# Machine-learning estimates (not first-principles results)

## NbTi2Mg2HfN7 in #11
ML-r2SCAN results
formation energy: -1.52 eV per atom

## AgIn3P2Se2 in P-4m2, Si on P's site
ML-HSE06 results
remark: further charges may be stable
transition level above valence band (0/-1): 0.20 eV

## Y3O4Br in #63, nitrogen substitutional on oxygen (N(O))
ML-r2SCAN with HSE06 band edges results
remark: further charges may be stable
transition level above valence band (0/-1): 2.36 eV

## CoAl(110) on Ti-ended PbTiO3(100) (tetragonal perovskite structure)
ML-r2SCAN+rVV10 with HSE06 band edges results
electron barrier: 0.62 eV

## W2GdCsO8 in #15
ML-r2SCAN+U, with HSE06's ε∞ results
static dielectric constant: 13.2

## C22H14I4O4 in #2
ML-HSE06 results
predicted band gap: 2.94 eV

## ScZnSi2Os4Pd5 in Fm-3m
ML-r2SCAN results
formation energy: -0.29 eV per atom

## P4/nmm BaHfN2(001) on Fd-3m Si(110), fit 2
ML-r2SCAN+rVV10 with HSE06 band edges results
valence offset (film less substrate): 0.11 eV

## RbI(110) on a LaYO3(100) substrate
ML-r2SCAN+rVV10 with HSE06 band edges results
valence offset (film less substrate): -0.11 eV

## In0.125Al0.0625Ga0.8125As0.75Sb0.25–InGaP (81.25% In) heterointerface, coherently strained to (001)-oriented InP
ML-HSE06 + SOC results
remark: this method failed a lab check
hole barrier from the first layer into the second: 0.62 eV

## WTaCsO6 in #46
ML-r2SCAN results
formation energy: -2.72 eV per atom

## AgCuPd in #6
ML-r2SCAN results
formation energy: -0.04 eV per atom

## C5H5AuClOP in #43
ML-r2SCAN, quasi-harmonic to first order results
mean linear thermal expansion at 300 K by r2SCAN: 21.9 10⁻⁶/K

## amorphous Zr43Hf40La17 oxide
ML-r2SCAN+rVV10 results
remark: a learned potential made the glass
density: 7.17 g/cm³

## YBaClO6 in #149
ML-HSE06 results
predicted band gap: 4.15 eV

## BeSnO3 in R-3c, O migration by the interstitial mechanism, charge: -2, path: the easiest
ML-r2SCAN+U on a learned potential's paths results
migration barrier: 1.09 eV